We used a machine-learned model to estimate what the named method would give for every value below; these are not calculations or measurements. Some random noise has been added.

The ML-estimated HSE06 hybrid DFT number for the pair binding energy (energy cost of separating the pair) for neutral pair from neutral constituents of the Sn–vacancy complex (Sn_Zn–V_Zn) in cubic ZnS is 4.46 eV.
As for Os(0001) in contact with W-terminated tungsten carbide-type WC(0001) across an interface containing a sheet density of 6.8e14 oxygen atoms per cm² (remark: this method has passed no lab check, and failed one on pairs that react), the film-substrate work of separation (including relaxation, with the impurity remaining on the surface where it is more stable) with ML-estimated r2SCAN+rVV10 comes out at 2.2 J/m2.
Note on interstitial Fe next to interstitial Hf in diamond cubic Si (Fd-3m): binding energy (positive if they attract) (between neutral defects) with ML-estimated HSE06 hybrid DFT is 1.5 eV.
The ML-estimated r2SCAN meta-GGA value of the interfacial segregation energy (energy at the preferred interface site, taking the semiconductor interior as zero) for an interstitial titanium atom located at the Si(001)/RhGe boundary (remark: an idealized interface) is -1.86 eV.
For a system consisting of the Cr–H complex (Cr_Ge–H_i) in zinc-blende SiGe (an ordered alloy), the ML-estimated HSE06 hybrid DFT binding energy (positive if they attract) (between neutral defects) is about 2.12 eV.
The ML-estimated HSE06 hybrid DFT prediction for the capture energy (drop in energy on adding one neutral interstitial to the neutral cluster) of the nickel interstitial held at a complex of one vacancy and two B on adjoining lattice sites in diamond-cubic germanium (Fd-3m) is 2.79 eV.
Going by ML-estimated HSE06 hybrid DFT, the binding energy (positive if they attract) (between neutral defects) for a boron interstitial neighboring substitutional tungsten on the hafnium site (Bᵢ–W_Hf) in zircon-type hafnium silicate should be 5.5 eV.
Checked the ML-estimated r2SCAN meta-GGA bulk-to-interface transfer energy (dopant energy at the best interface site minus that in the semiconductor) for silver at an interstitial site at the SiGe(001) face beneath a layer of Yb (remark: an idealized interface) and got -3.6 eV.
For the work of adhesion (energy per area to part the interface into relaxed surfaces, leaving the impurity where the energy is lower) for bixbyite-type Sc₂O₃(110) covered first with nitrogen at an areal density of 4.4 nm^-2 and then with Sb(0001) (remark: this method failed a lab check: a work of adhesion's change between two substrates), the ML-estimated r2SCAN+rVV10 value is 0.4 J/m2.
The value we adopt for the ML-estimated HSE06 hybrid DFT binding energy (positive if they attract) (between neutral defects) of S_i–C_i in 2H-tungsten diselenide is 0.10 eV.
Within the ML-estimated HSE06 hybrid DFT approximation, the binding energy (positive if they attract) (between neutral defects) for the complex formed by a silver-for-gallium substitution and a barium-for-gallium substitution in CuAu-I ordered InGaAs2 (P-4m2, No. 115, compositionally ordered alloy) takes the value 0.6 eV.
The ML-estimated HSE06 hybrid DFT functional places the interstitial binding energy (relative to the existing neutral cluster and a distant neutral interstitial, positive if bound) for one chlorine atom in an interstitial position bound to a vacant site bordered by three P in substitutional positions in germanium at 2.6 eV.
Density functional theory with ML-estimated r2SCAN meta-GGA puts the segregation energy (negative when the best interface site is more stable than a site inside the semiconductor) for boron on a host lattice site at the interface that Ge(111) forms with YC₂ (remark: an idealized interface) at -0.17 eV.
With exchange and correlation described by ML-estimated r2SCAN meta-GGA, the interface segregation energy (referenced to the dopant inside the semiconductor, negative if the best interface site attracts it) for zinc occupying one Ge site at the boundary between Ge(111) and a film of GdSi₂ (ThSi2 type) (remark: an idealized interface) is -1.1 eV.
ML-estimated r2SCAN meta-GGA puts the dopant segregation energy for nitrogen occupying one Si site at the junction of IrSi (MnP type) and SiGe(001) (remark: an idealized interface) at -1.1 eV.
The binding energy (positive if they attract) (between neutral defects) for an indium atom occupying a silicon lattice site next to a nickel atom occupying a germanium lattice site in zinc-blende SiGe (an ordered alloy), according to ML-estimated HSE06 hybrid DFT, is about 0.4 eV.
